# Learned estimates of DFT results for possibly hypothetical materials

formula; method; remark; work of separation [J/m²]
P4/nmm ZrSiS(001) on Cmc21 MoP2(021); ML-r2SCAN+rVV10; this method failed a lab check; 0.52
Fm-3m CaO(100) on Pm-3m CsCl(110); ML-r2SCAN+rVV10; this method failed a lab check; 0.31
Ti3Ge(110) [I-4]/ZrO2(001) [P4_2/nmc] stack; ML-r2SCAN+rVV10; this method failed a lab check; 2.57
LaCuO3(10-14) [R-3c]/KH(100) [Fm-3m] stack; ML-r2SCAN+rVV10; this method failed a lab check; 1.08
P4/nmm TaMoN(001) on P21 Te2O5(100); ML-r2SCAN+rVV10; this method failed a lab check; 2.27
P21/m MoTe2(001) on Pa-3 ZnSe2(100); ML-r2SCAN+rVV10; this method failed a lab check; 0.31
I4/mcm Fe2B(001) on P63/mmc NiSb(10-11); ML-r2SCAN+rVV10; this method failed a lab check; 3.29
GaSb(110) [F-43m]/TiC(100) [Fm-3m] stack; ML-r2SCAN+rVV10; this method failed a lab check; 0.97